* hexagonal Cs6Li3InSb4 (P63/mmc, no. 194): ML-r2SCAN+rVV10 band gap pressure coefficient 26 meV/GPa
* cubic Sr2PtTiO6 (Fm-3m, no. 225): ML-r²SCAN band gap pressure coefficient 19 meV/GPa
* triclinic Pt2V3O9 (P1, no. 1): ML-r2SCAN+U band gap pressure coefficient -8 meV/GPa
* rhombohedral Ni2CoTi3(PO4)6 (R3, no. 146): ML-r2SCAN+U band gap pressure coefficient -4 meV/GPa
* orthorhombic (NH4)2H2P2O6 (Pccn, no. 56): ML-r²SCAN band gap pressure coefficient 122 meV/GPa
* tetragonal CaY2Ge4O12 (P4/nbm, no. 125): ML-r2SCAN+rVV10 band gap pressure coefficient 29 meV/GPa
* PrYOS2 (P2/m): ML-r2SCAN+rVV10 (remark: 4f levels left out) band gap pressure coefficient -38 meV/GPa
* orthorhombic Cu16Mo7O32Te (I222, no. 23): ML-r²SCAN band gap pressure coefficient -21 meV/GPa
* monoclinic Al4SnO8 (C2/m, no. 12): ML-r²SCAN band gap pressure coefficient 51 meV/GPa
* triclinic Mo18H20MnN4O8 (P-1, no. 2): ML-r2SCAN+rVV10 band gap pressure coefficient -12 meV/GPa
* triclinic C24H22Na2O12P4 (P-1, no. 2): ML-r2SCAN+rVV10 band gap pressure coefficient -70 meV/GPa
* tetragonal NaSe2 (disodium tetraselenide) (I-42d, no. 122): ML-r2SCAN+rVV10 band gap pressure coefficient -27 meV/GPa